Estimates for ideal, clean interfaces

ML-estimated r²SCAN+rVV10 predicts that P63/mmc Sc2O2S(0001) on Fm-3m SnF3(111) has a work of separation of 0.71 J/m².

ML-estimated r²SCAN+rVV10 gives Cmcm TaB (010) on a F-43m ScPtSb (110) substrate (remark: this method failed a lab check: work of separation) a work of separation of 3.22 J/m².

ML-estimated r²SCAN+rVV10 gives Fd-3m Bi2Ru2O7(111) on P-3m1 PtS2(0001) (remark: this method failed a lab check: work of separation) a work of separation of 0.99 J/m².

ML-estimated r²SCAN+rVV10 predicts that Pm-3m LaMg(110) on Fm-3m BaF2(111) (remark: this method failed a lab check: work of separation) has a work of separation of 0.73 J/m².

ML-estimated r²SCAN+rVV10 gives Pm-3m LaPd3 (110) on a C2/m Nb2Se (001) substrate a work of separation of 1.87 J/m².

ML-estimated r²SCAN+rVV10 predicts that Pbam Y4C5(010) on P63mc CdS(11-20) (remark: this method failed a lab check: work of separation) has a work of separation of 1.8 J/m².

ML-estimated r²SCAN+rVV10 gives Fm-3m YH2 (111) on a Fm-3m NaF (100) substrate (remark: this method failed a lab check: work of separation) a work of separation of 0.42 J/m².

ML-estimated r²SCAN+rVV10 gives I4/mmm Pt2Si(100) on Fm-3m Au(111) a work of separation of 2.53 J/m².

ML-estimated r²SCAN+rVV10 gives C2/m TiO (001) on a P6/mmm BaAg5 (11-21) substrate a work of separation of 1.49 J/m².

ML-estimated r²SCAN+rVV10 predicts that C2/m Ni3Sn4 (001) on a P6_3/mmc NiSb (10-11) substrate has a work of separation of 2.96 J/m².

ML-estimated r²SCAN+rVV10 predicts that Fdd2 Au2O3(010) on Fm-3m Cs2PbCl6(110) has a work of separation of 0.67 J/m².

ML-estimated r²SCAN+rVV10 predicts that C2/m Ga4GeO8 (001) on an I4/mmm Ba2ZnN2 (110) substrate has a work of separation of 1.46 J/m².

ML-estimated r²SCAN+rVV10 gives P4/mmm TiAl(110) on Pnma SnSe(100) (remark: this method failed a lab check: work of separation) a work of separation of 1.34 J/m².

ML-estimated r²SCAN+rVV10 predicts that Cmcm TaB (010) on a P4_2/nmc HfO2 (001) substrate (remark: this method failed a lab check: work of separation) has a work of separation of 2.94 J/m².

ML-estimated r²SCAN+rVV10 predicts that Pm-3m MgPd (110) on a R-3m SnSb2Te4 (0001) substrate (remark: this method failed a lab check: work of separation) has a work of separation of 0.98 J/m².

ML-estimated r²SCAN+rVV10 gives Fd-3m LaMg2(100) on Cmcm SrSn(001) a work of separation of 1.29 J/m².

ML-estimated r²SCAN+rVV10 gives I4/mmm Pt2Si (112) on a Cmcm TiSi2 (010) substrate a work of separation of 3.21 J/m².

ML-estimated r²SCAN+rVV10 predicts that the interface between Ce (111) and InTaO4 (−111) (remark: this method failed a lab check: a work of adhesion's change between two substrates) has a work of separation of 2.74 J/m².

ML-estimated r²SCAN+rVV10 predicts that Be(0001) on SiO2(101) (α-cristobalite structure) (remark: this method failed a lab check: a work of adhesion's change between two substrates) has a work of separation of 0.27 J/m².

ML-estimated r²SCAN+rVV10 predicts that Fd-3m LaMg2 (110) on a Fd-3m C (110) substrate (remark: this method failed a lab check: work of separation) has a work of separation of 3.55 J/m².

ML-estimated r²SCAN+rVV10 predicts that the interface between Pt3Sn (111) and rutile-type SiO2 (100) (remark: this method failed a lab check: a work of adhesion's change between two substrates) has a work of separation of 0.43 J/m².

ML-estimated r²SCAN+rVV10 gives R-3m RbLaSe2 (10-14) on an Imm2 SrSi6N8 (100) substrate a work of separation of 1.66 J/m².

ML-estimated r²SCAN+rVV10 predicts that I-42d ZnSnAs2 (110) on a Pm-3m BaSnO3 (110) substrate has a work of separation of 1.29 J/m².

ML-estimated r²SCAN+rVV10 gives P4/mmm K2PtCl4 (001) on an Ibam Ba2ZnSb2 (010) substrate a work of separation of 0.42 J/m².

ML-estimated r²SCAN+rVV10 predicts that P6_3/mmc AuSn (0001) on a R-3m RbLaO2 (0001) substrate (remark: this method failed a lab check: work of separation) has a work of separation of 0.69 J/m².

ML-estimated r²SCAN+rVV10 predicts that Fm-3m ThN (111) on a P6_3mc AlN (10-10) substrate (remark: this method failed a lab check: work of separation) has a work of separation of 2.48 J/m².

ML-estimated r²SCAN+rVV10 predicts that Pm-3m FeNi3 (100) on a Pca2_1 ZrO2 (100) substrate (remark: this method failed a lab check: work of separation) has a work of separation of 2.3 J/m².

ML-estimated r²SCAN+rVV10 gives Pm-3m RbAu (100) on a Fm-3m LiCl (100) substrate a work of separation of 0.3 J/m².

ML-estimated r²SCAN+rVV10 predicts that Fm-3m LuS (100) on a P-4m2 Si3Ge (110) [diamond structure (100)] substrate (remark: this method failed a lab check: work of separation) has a work of separation of 1.95 J/m².

ML-estimated r²SCAN+rVV10 gives Fm-3m Na2O (110) on a P2_1/c La2Si2O7 (011) substrate a work of separation of 1.45 J/m².

ML-estimated r²SCAN+rVV10 predicts that Pm-3m ScPt3(111) on P6/mmm ScB2(0001) has a work of separation of 4.98 J/m².

ML-estimated r²SCAN+rVV10 gives Fm-3m Co2FeAl(111) on Pm-3m LaB6(111) a work of separation of 2.7 J/m².